Machine-learning estimates for real and hypothetical materials (not calculations).

Calculations on LaTeCl (space group Pnma, no. 62) with ML-r²SCAN+rVV10 yield an isochoric specific heat capacity (298 K) of 0.24 kJ/(kg K).